Neural-network predictions for real and hypothetical materials:

HoLi$_{3}$Br$_{6}$ [P2$_{1}$/c] was studied in ML-r²SCAN and r²SCAN+rVV10, where its wavenumber of the highest-lying longitudinal polar phonon equals 311 1/cm. Within ML-r²SCAN+rVV10 and r²SCAN, In$_{6}$Sr$_{3}$As$_{6}$P$_{2}$ [P1] is found to have a wavenumber of the highest-lying longitudinal polar phonon of 324 1/cm. Within ML-PBEsol+U, PbMnO$_{3}$ [R$\bar{3}$] is found to have a wavenumber of the highest-lying longitudinal polar phonon of 587 1/cm. TaCsF$_{6}$ [R$\bar{3}$] was studied in ML-r2SCAN, where its wavenumber of the highest-lying longitudinal polar phonon equals 682 1/cm. Within ML-r²SCAN and r²SCAN+rVV10, Co$_{12}$Ga$_{2}$AlSb$_{15}$ [Imm2] is found to have a wavenumber of the highest-lying longitudinal polar phonon of 339 1/cm. Within ML-r2SCAN, AgLiB$_{2}$F$_{8}$ [P$\bar{3}$] is found to have a wavenumber of the highest-lying longitudinal polar phonon of 1201 1/cm. Within ML-r²SCAN and r²SCAN+rVV10, AlKPTe$_{4}$ [I$\bar{4}$] is found to have a wavenumber of the highest-lying longitudinal polar phonon of 365 1/cm. CaCrSb [Pnma] was studied in ML-r²SCAN+rVV10 and r²SCAN, where its wavenumber of the highest-lying longitudinal polar phonon equals 237 1/cm.